Q: What does ML-DFT (r2SCAN) give for K2Nb3HS6 (P63/mcm)?
A: The formation energy is -1.31 eV per atom.

Q: What does ML-DFT (r2SCAN) give for CeNiCd (Cmcm)?
A: The formation energy is -0.33 eV per atom.

Task: estimate the ML-r²SCAN+U result for YCo(BO3)2 (C2/c).
Answer: formation energy -2.66 eV per atom

Q: What does ML-DFT (r2SCAN) give for RbAl6Si2F27 (R32)?
A: The formation energy is -3.70 eV per atom.

Task: estimate the ML-DFT (r2SCAN) result for Ti2Al3GaB6Pt19Au3 (P6/mmm).
Answer: formation energy -0.57 eV per atom

Task: estimate the ML-DFT (r2SCAN) result for Pa2Fe3IrP4 (P-4m2).
Answer: formation energy -0.85 eV per atom

Q: What does ML-r²SCAN+rVV10 give for Rb4UPu3Se8 (R-3m)?
A: The formation energy is -1.78 eV per atom.

Task: estimate the ML-DFT (r2SCAN) result for Mg10CoCuIr8 (Amm2).
Answer: formation energy -0.26 eV per atom

Q: What does ML-DFT (r2SCAN) give for TiTe2 (Pmma)?
A: The formation energy is -0.77 eV per atom.

Q: What does ML-r²SCAN+rVV10 give for MoSe (P63/m)?
A: The formation energy is -0.45 eV per atom.

Q: What does ML-DFT (r2SCAN) give for Y2Ni4CuGa3 (P-4m2)?
A: The formation energy is -0.50 eV per atom.

Task: estimate the ML-DFT (r2SCAN) result for HfPd5Te2 (I4/mmm).
Answer: formation energy -0.61 eV per atom